orthorhombic Zr3AlSe4 (zirconium aluminum selenide) in Pmmm | ML-r²SCAN | shear modulus 43.1 GPa
hexagonal ScNi6P4 (scandium nickel phosphide) in P-6m2 | ML-r²SCAN+rVV10 | shear modulus 72 GPa
monoclinic KBiGeO4 in P21/m | ML-r²SCAN | shear modulus 17.1 GPa
tetragonal ZrSnF8 (zirconium tin fluoride) in P42/m | ML-r²SCAN | shear modulus 40.0 GPa